Surrogate-model predictions for real and hypothetical materials.

ML-r2SCAN + spin-orbit coupling gives BaMg(SO4)2 (space group Pc) a spin-splitting coefficient α_CB of 0.0583 eV Å.
ML-r2SCAN + spin-orbit coupling predicts that KCdMg2(BO3)2F (space group P-31c) has a spin-splitting coefficient α_CB of 0.0000 eV Å.
ML-r2SCAN + spin-orbit coupling predicts that Ba10GeSb9As4 (space group P-1) has a spin-splitting coefficient α_CB of 0.0000 eV Å.
ML-r2SCAN + spin-orbit coupling predicts that CaSiSnO5 (space group C2/c) has a spin-splitting coefficient α_CB of 0.0000 eV Å.